Machine-learning estimates, not calculations

Hf5Te4 (100) deposited on LiC (011) / ML-estimated r2SCAN+rVV10 (remark: this method failed a lab check: work of separation) / ideal work of separation (W_sep) 0.2 J/m²
Ti (10-11) deposited on BaSnF6 (01-12) / ML-estimated r2SCAN+rVV10 (remark: this method failed a lab check: work of separation) / ideal work of separation (W_sep) 3.5 J/m²
Re (0001) on top of orthorhombic perovskite-type SrHfO3 (001) / ML-estimated r2SCAN+rVV10 (remark: this method failed a lab check: a work of adhesion's change between two substrates) / separation work 1.6 J/m²
Fm-3m Pb(100) on Pa-3 MgTe2(100) / ML-estimated r2SCAN+rVV10 (remark: this method failed a lab check: work of separation) / ideal work of separation (W_sep) 0.4 J/m²
R-3c AlF3(01-12) on Fm-3m Rb2O(110) / ML-estimated r2SCAN+rVV10 / ideal work of separation (W_sep) 0.5 J/m²
CuPd (110) on top of fluorite-type CaF2 (110) / ML-estimated r2SCAN+rVV10 (remark: this method failed a lab check: a work of adhesion's change between two substrates) / separation work 0.7 J/m²
YSi (010) deposited on FeGa3 (111) / ML-estimated r2SCAN+rVV10 (remark: this method failed a lab check: work of separation) / ideal work of separation (W_sep) 2.1 J/m²
Cmcm Zr3AlN(021) on P4/mbm V3B2(100) / ML-estimated r2SCAN+rVV10 / ideal work of separation (W_sep) 4.2 J/m²